Neural-network predictions (not first-principles results):

When a neutral missing Mo atom in Mo1 Pt2 (space group No. 62) (Mo-rich) is calculated with ML-DFT-r2SCAN, the defect formation energy is 2.26 eV. When a neutral missing Te atom in bismuth monotelluride (space group No. 164) (Te-rich) is calculated with ML-r2SCAN+rVV10, the defect formation energy is 1.81 eV.